# Surrogate-model predictions

Calculations on In3GaO6 [Ia-3] with ML-r2SCAN yield a r2SCAN-calculated ε_inf of 4.3.
With ML-r2SCAN, we obtain for CaIn2O4 [Fd-3m] an ε_∞ of 3.7.
With ML-HSE06, we obtain for HfZr7Mo8O32 [Cm] an ε_∞ of 5.8.
With ML-r2SCAN and r2SCAN+rVV10, we obtain for K16PdTi15S40 [P1] an ε_∞ of 6.4.
With ML-r2SCAN+U and HSE06, we obtain for MnInWO6 [P4_2nm] an ε_∞ of 5.4.
With ML-HSE06, we obtain for LiScZrS4 [Imma] an ε_∞ of 5.9.
With ML-r2SCAN+U and HSE06, we obtain for Sr3Cr4Cu3Mo2O18 [P2_1/c] an ε_∞ of 5.2.
With ML-HSE06, we obtain for disodium tungstate [R-3] an ε_∞ of 2.4.
With ML-r2SCAN, we obtain for As2Se2O [C2/m] a r2SCAN-calculated ε_inf of 11.
With ML-HSE06, we obtain for Ba3Cu2Sc2F16 [P-1] an ε_∞ of 2.3.
With ML-r2SCAN, we obtain for Ag2CdSiSe4 [Amm2] an ε_∞ of 7.0.
Calculations on C2H3KS3 [P2_1/c] with ML-r2SCAN yield an ε_∞ of 3.3.
Calculations on Ba2SrAs2S6 [Cc] with ML-HSE06 yield an ε_∞ of 5.0.
With ML-HSE06, we obtain for Gd3AuO6 [P2/m] an ε_∞ of 4.5.
Calculations on CuIrO3 [C2/m] with ML-r2SCAN yield a r2SCAN-calculated ε_inf of 13.
With ML-r2SCAN, we obtain for YAuOSe [P2_1] an ε_∞ of 6.8.
With ML-r2SCAN, we obtain for tin(II) hydroxide chloride [Pnma] an ε_∞ of 4.1.
With ML-r2SCAN, we obtain for La(SH)S [P2_1/m] an ε_∞ of 5.0.
Calculations on Ca2La2MgTi3O12 [P-1] with ML-r2SCAN yield a r2SCAN-calculated ε_inf of 5.2.
Calculations on Ra2BrClO2 [P1] with ML-r2SCAN yield a r2SCAN-calculated ε_inf of 3.2.
Calculations on SrAl4Se7 [P1] with ML-r2SCAN and r2SCAN+rVV10 yield an ε_∞ of 5.2.
Calculations on CaCoAs2O7 [P2_1/c] with ML-r2SCAN+U and HSE06 yield an ε_∞ of 3.1.
With ML-r2SCAN and r2SCAN+rVV10, we obtain for Ba2UAs3 [C2/m] an ε_∞ of 12.
Calculations on gallium borate [P-62c] with ML-PBE0 yield an ε_∞ of 3.1.